Surrogate-model predictions for materials that may not exist (not first-principles results)

We ran ML-DFT-r2SCAN on the (1-10) surface of triclinic NaGd8Ag3F28 (P1) (from the bulk band edges) and found that its E_vac − E_VBM is 6.3 eV.
When the (11-20) surface of trigonal Mg4BeS5 (P3m1) (from the bulk band edges) is calculated with ML-DFT-HSE06, the E_vac − E_VBM is 6.7 eV.
When the (101) surface of Zr2Ni2InBi (I-42d) (from the bulk band edges) is calculated with ML-r2SCAN+rVV10, the E_vac − E_VBM is 4.2 eV.
We ran ML-DFT-r2SCAN on the (101) surface of monoclinic K2TaF7 (potassium tantalum fluoride) (P21/c) (from the bulk band edges) and found that its E_vac − E_VBM is 8.9 eV.
When the (10-10) surface of Zn3Sc3N5 (P63/mmc) (from the bulk band edges) is calculated with ML-DFT-HSE06, the E_vac − E_VBM is 4.2 eV.
When the (11-26) surface of trigonal Sc4In2O9 (P-3c1) (from the bulk band edges) is calculated with ML-r2SCAN+rVV10, the E_vac − E_VBM is 6.4 eV.
We ran ML-DFT-HSE06 on the (110) surface of HgBeSe2 (C2/c) (from the bulk band edges) and found that its E_vac − E_VBM is 6.1 eV.
We ran ML-r2SCAN+rVV10 on the (101) surface of orthorhombic Li3AuS2 (Ibam) (from the bulk band edges) and found that its E_vac − E_VBM is 4.8 eV.
When the (001) surface of C4H16I4N2O2Pb (P21/c) (from the bulk band edges) is calculated with ML-DFT-HSE06, the E_vac − E_VBM is 5.8 eV.
When the (010) surface of GaBiPd3O9 (Cc) (from the bulk band edges) is calculated with ML-DFT-r2SCAN, the E_vac − E_VBM is 6.7 eV.
When the (001) surface of tetragonal LiAuF4 (lithium tetrafluoroaurate) (I4/mcm) (from the bulk band edges) is calculated with ML-DFT-r2SCAN, the E_vac − E_VBM is 8.3 eV.
When the (130) surface of CaPb4Se5 (I4/m) (from the bulk band edges) is calculated with ML-r2SCAN+rVV10, the E_vac − E_VBM is 4.5 eV.